Machine-learning estimates for materials that may not exist (not first-principles results)

ML-r2SCAN+rVV10 predicts that Li2ZnBr4 in Pnma (remark: without LO-TO splitting) has a highest optical phonon frequency at Γ of 306 cm^-1.
ML-r²SCAN gives SrGaAu$_2$Al in Fmm2 a predicted energy gap of 0.00 eV.
ML-r2SCAN+rVV10 with HSE06 band edges gives Fm-3m KCl(110) on F-43m BeTe(100) a ΔE$_v$ (KCl relative to BeTe) of -4.23 eV.
ML-r²SCAN predicts that a neutral Pt vacancy defect (Vac$_{Pt}$) in Mn$_{18}$ZnCu$_2$Sb$_6$Pt$_9$ in P4/mmm (Pt-rich) has a defect formation enthalpy ΔH$_f$ of 1.53 eV.
ML-r2SCAN+rVV10 gives Rb12Sr3Sm3Sb8P in P-1 a conduction-band effective mass of 0.49 m₀.
ML-r²SCAN gives YCuSnSe3 in Cmcm a formation energy of -1.07 eV per atom.
ML-r2SCAN with hybrid band edges gives amorphous Sm$_{0.9}$Al$_{0.1}$O$_{1.09}$N$_{0.27}$ on top of WSe$_2$ monolayer (remark: a learned potential made the glass; this method failed a lab check; 4f levels left out) an electron tunneling barrier of 2.28 eV.
ML-r2SCAN+rVV10 with HSE06 band edges predicts that Pm-3m LaB6(111) on R-3m Bi2Se3(0001) (remark: this method failed a lab check) has a Schottky barrier height for electrons of -1.00 eV.
ML-r²SCAN predicts that SrTi$_5$Fe$_6$ in Immm has a Drude plasma energy ħΩ_p of 3.31 eV.
ML-r²SCAN gives Au3Zr on amorphous ZrO2 with 7 O/nm² between them (remark: a learned potential made the glass) a W$_{sep}$ (unrelaxed) of 4.20 J/m^2.
ML-r2SCAN+rVV10 predicts that Sn$_3$Te$_{15}$P$_2$Pd$_{10}$ in C2/m has a formation energy of -0.29 eV per atom.
ML-r2SCAN+rVV10 gives a CaSe(100)/MgTe$_2$O$_5$(001) stack (remark: this method failed a lab check) a work of separation (WoS) of 0.45 J/m^2.